Estimates, from a fitted model

Columns: ML-estimated band gap [electron volts]; ML-estimated volume per atom [Å³/atom]; ML-estimated Debye temperature Θ_D [K]; ML-estimated melting temperature T_m [kelvin]
AgAs0.57Sb0.43S2 = 1.90, 22.2, 180, 750
CsTb8.6Bi0.4Cd4Se18 = 1.76, 28.3, 200, 1600
trigonal VSe0.02S1.98 (P-3m1) = 0.56, 17.48, 330, 1300
Er2ZnAgBi3S9 = 1.41, 23.2, 220, 1300
orthorhombic Na2CO2 (Immm) = 4.64, 13.29, 400, 900
SrLi(BTe2)3 = 1.58, 27.3, 160, 870
Cd0.95Zn0.05Se = 1.76, 27.8, 190, 1500
K2LiScF6 = 9.64, 13.70, 420, 1100
KCd(FeO2)3 = 1.95, 13.39, 400, 1500
RbSbP2S6 = 2.85, 25.4, 200, 790
K2BaV2TeO9 = 3.02, 16.31, 290, 1200
InBi(SeO3)3 = 3.86, 14.98, 250, 950
K0.7Rb0.3TaGeO5 = 4.22, 15.00, 380, 1600
monoclinic Na2Hg3Te4 (C2/c) = 1.25, 30.8, 120, 820
Zn0.01Ga0.99P0.98Se0.02 = 2.26, 20.4, 430, 1600
NaGeS4As = 2.46, 23.9, 220, 740
tetragonal Lu0.69Nd0.31VO4 (I41/amd) = 3.61, 13.46, 400, 2000
NaGePO4 = 5.58, 12.96, 400, 1100
Pca21 CoCuS = 0.61, 13.46, 350, 1200
SiC0.9Ru0.1 = 2.44, 10.93, 900, 2300
Na2Te0.1S0.9 = 2.40, 24.3, 340, 1400
Sr2LuBiS5 = 1.86, 25.1, 250, 1600
O8Se2Ti0.02V0.98Y = 2.64, 12.92, 390, 1000
K2NbAgSe4 = 2.15, 30.4, 150, 990
KLiC6Br2F6 = 3.70, 15.82, 180, 490
Rb4SmNd3S8 = 3.49, 28.9, 260, 1800
NaYb(ZrS3)2 = 1.51, 22.6, 270, 1600
BaAgAu0.9K0.1GeS4 = 2.06, 24.1, 190, 1100
Yb3Mo4O16F = 3.60, 13.74, 380, 1700
Al0.95Ga0.05As0.1Sb0.9 = 1.50, 28.2, 300, 1200
BP0.98As0.02 = 2.12, 11.83, 950, 2300
EuCoMo5O10 = 0.85, 11.59, 420, 1700